Machine-learning estimates, not calculations

{"formula": "diamond cubic Si", "sg": "Fd-3m", "case": "Ca–Cl defect pair (Ca(Si)–Cl(i))", "xc": "surrogate HSE06", "E_b (energy cost of separating the pair) for Ca(Si) (q = 0) + Cl(i) (q = +1) -> (Ca(Si)–Cl(i)) (q = +1) [eV]": 1.28}